| Compound | Symmetry | Case | Theory | Remark | (0/-1) defect level above the top of the valence band [eV] |
|---|---|---|---|---|---|
| Y3AlO6 | Cmc21 | interstitial Y | ML-r2SCAN with HSE06 band edges | further charges may be stable | 5.5 |
| C12H8N2O4S3 | P2_12_12 | missing O atom | ML-HSE | further charges may be stable | 2.7 |
| copper zinc silicon sulfide | I-42m | Li-for-Zn substitution | ML-DD-RSH-CAM | further charges may be stable | 0.4 |
| zinc orthostannate | Cmmm | Li-for-Zn substitution | ML-DD-RSH-CAM | further charges may be stable | 2.0 |
| Ba3YSb3 | C2/c | Al-for-Y substitution | ML-HSE | further charges may be stable | 1.0 |
| Ag2CdSnSeS3 | Cm | N on S's site | ML-HSE | further charges may be stable | 0.6 |
| Cu2ZnSiTe2S2 | C2 | Ge-for-Si substitution | ML-HSE | further charges may be stable | 1.4 |
| HgGa4As4Se | R3m | Ti-for-Hg substitution | ML-r2SCAN+rVV10 with HSE06 band edges | further charges may be stable | 1.2 |
| aluminum tantalate | C2/m | Ta self-interstitial | ML-DD-RSH-CAM | further charges may be stable | 6.3 |
| BaMg3Cu28O32 | P3_221 | N-for-O substitution | ML-HSE | further charges may be stable | 1.2 |
| gallium oxide | C2/m | vanadium-for-Ga substitution | ML-r2SCAN with HSE06 band edges | further charges may be stable | 4.3 |
| RbK2Cu3As2 | R-3m | missing As atom | ML-DD-RSH-CAM | further charges may be stable | 2.3 |
| AGGS | I-4 | Fe-for-Ga substitution | ML-DD-RSH-CAM | further charges may be stable | 1.6 |
| CdAlSbS | R3m | N-for-S substitution | ML-DD-RSH-CAM | further charges may be stable | 0.0 |
| Cu3TaTe4 | P-43m | Sb on Te's site | ML-r2SCAN+rVV10 with HSE06 band edges | further charges may be stable | 0.3 |
| Sc4C3 | I-43d | Al-for-C substitution | ML-DD-RSH-CAM | further charges may be stable | 0.2 |